Estimated by a model fitted to DFT

[ML-predicted r²SCAN+rVV10] Ta(110) (Im-3m)/SrTe(100) (Fm-3m) stack (remark: this method failed a lab check: work of separation): work of separation = 1.21 J/m²
[ML-predicted r²SCAN+rVV10] Pm-3m LaSn3(110) on Pnma CaTiO3(001) (remark: this method failed a lab check: work of separation): work of separation = 1.08 J/m²
[ML-predicted r²SCAN+rVV10] ThTe(110) (Pm-3m)/ScPt(110) (Pm-3m) stack: work of separation = 1.79 J/m²
[ML-predicted r²SCAN+rVV10] I4/mcm CoSn2(101) on F-43m SiC(110) (remark: this method failed a lab check: work of separation): work of separation = 2.63 J/m²